# ML estimates for possibly hypothetical materials

When a F-43m GaP(110)/Pm-3m CsHgF3(110) heterostructure, coincidence cell 4 is calculated with ML-r2SCAN+rVV10 with HSE06 band edges, the valence offset (film less substrate) is 1.5 eV.